Machine-learning estimates, not calculations

When Pm-3m LiTl(110) on Pnma Ni2Si(100) is calculated with ML-predicted r2SCAN+rVV10, the work of separation is 2.11 J/m².